These calculated values have been blurred a little, so none is exact

| Crystal | Space group | System | Functional | Remark | Result |
|---|---|---|---|---|---|
| monoclinic HfO2 | - | In on the Hf sublattice with the O monovacancy as its nearest neighbour | approximate HSE06 | - | ε(+2/+1) above the valence band maximum -0.06 eV |
| A-La2O3 | - | nearest-neighbour configuration of a vacancy left by a missing O atom and a single F atom replacing O | approximate HSE06 | - | transition level above valence band (-2/-3) 4.99 eV |
| beta-Ga2O3 | C2/m | Be_Ga-V_O complex | approximate HSE06 | - | E(+1/-1) − E_VBM 3.36 eV |
| cubic BN | - | C at a site normally held by B adjacent to an empty N lattice site | approximate HSE06 | C_B–v_N can rearrange into a lower defect | transition level above valence band (+2/+1) 2.9 eV |
| CaF2 | Fm-3m | La_Ca-Na_Ca complex | approximate HSE06 | - | ε(0/-1) above the valence band maximum 9.18 eV |
| wurtzite BeO | - | complex of substitutional Li on the Be site and interstitial H at nearest-neighbour separation | approximate HSE06 | - | +1/0 level, VBM-referenced -0.04 eV |
| zinc-blende InP | F-43m | Ga on P's site | approximate HSE06 | Ga_P(+1) can rearrange into a lower defect | (+4/+1) level measured from the valence band maximum 0.03 eV |
| HfZrO4 | Pc | complex of Y substituting for Hf and Y on the Hf sublattice at nearest-neighbour separation, an ordered alloy | approximate HSE06 | the host may rearrange around Y_Hf–Y_Hf(+2); the host may rearrange around Y_Hf–Y_Hf(+1) | transition level above valence band (+2/+1) 0.36 eV |
| monoclinic ZrO2 | - | carbon atom occupying an oxygen site | approximate HSE06 | the host may rearrange around C_O(+4) | ε(+4/+3) above the valence band maximum 2.56 eV |
| zinc-blende GaAs | - | Be at a site normally held by Ga in the first coordination shell of Si substituting for As | approximate HSE06 | - | -1/-2 level, VBM-referenced -0.11 eV |
| α-Al2O3 | - | complex of carbon at an oxygen site and a copper atom at an interstitial site | approximate HSE06 | C_O–Cu_i(+5) can rearrange into a lower defect; C_O–Cu_i(+5) may not be converged; C_O–Cu_i(+4) may not be converged; the host may rearrange around C_O–Cu_i(+5); a level of C_O–Cu_i may be missing | +5/+4 level, VBM-referenced 0.67 eV |
| rock-salt MgO | - | titanium substituting for magnesium beside fluorine in place of one oxygen atom | approximate HSE06 | at or just beyond a band edge in HSE06 | ε(0/-1) above the valence band maximum 6.89 eV |
| wurtzite AlN | P63mc | Ga on Al's site next to Zn on Al's site | approximate HSE06 | - | energy of the 0/-1 transition above the valence band top 1.39 eV |
| wurtzite GaN | - | complex of In substituting for Ga and a Ga_i interstitial | approximate HSE06 | - | +3/+1 level, VBM-referenced 1.61 eV |
| 4H-SiC | - | Cl at a C site paired with an extra, interstitial H atom | approximate HSE06 | - | transition level above valence band (+2/+1) 2.35 eV |
| α-quartz SiO2 | P3221 | C on Si's site next to Mg on Si's site | approximate HSE06 | C_Si–Mg_Si can rearrange into a lower defect | transition level above valence band (0/-1) 2.46 eV |